Crystal	Functional	Remark	Work of separation W_sep [J/m2]
Sb(0001) on Ti-ended Ti2SC(0001) (211 MAX structure)	ML-r2SCAN+rVV10	this method failed a lab check	2.19
Pb(111) bonded to PdCoO₂(011̄2) (delafossite structure)	ML-r2SCAN+rVV10	this method failed a lab check	1.26